ML-r2SCAN gives (GeO$_2$)$_{0.34}$(WO$_3$)$_{0.29}$(ZnO)$_{0.26}$(ZrO$_2$)$_{0.11}$ glass (remark: a learned potential made the glass) a static relative permittivity ε$_r$ of 10.2.
ML-r2SCAN gives orthorhombic TaMo$_2$B$_4$ [Immm] an estimated E$_g$ of 0.00 eV.
ML-r2SCAN predicts that orthorhombic Pt$_7$Al$_3$(102) surface [Amm2] has a surface energy of 1.80 J/m².
ML-RPBE predicts that rhombohedral K$_2$Pd$_2$Ag(10$\bar{1}$4) surface [R$\bar{3}$m] has a RPBE ΔE$_{ads}$(*H) of -0.24 eV.
ML-r2SCAN predicts that the crystalline Ti$_3$ZrN$_4$/a-ZrO$_2$ interface, with 2 O/nm² at the interface (remark: a learned potential made the glass) has a W$_{sep}$ (unrelaxed) of 3.68 J/m².
ML-GW (G0W0@r2SCAN) predicts that Li5BO4 [Pbca] has an estimated E$_g$ of 9.00 eV.
ML-r2SCAN predicts that cubic InAg$_8$HPt(311) surface [P$\bar{4}$3m] has a surface energy of 0.94 J/m².
ML-r2SCAN predicts that a neutral Ag vacancy in AgV6Se8 [P-6] (Ag-rich) has an E$_{form}$ of -0.03 eV.